Properties predicted by machine learning (not first-principles results).

When the AlAsP (P content 81.25%)/In0.5625Al0.4375As0.5625P0.4375 heterojunction grown on In0.375Ga0.625As(001) is calculated with ML-HSE06 with spin–orbit coupling (remark: this method failed a lab check), the barrier height for electrons going from AlAs0.1875P0.8125 to In0.5625Al0.4375As0.5625P0.4375 is 0.39 eV.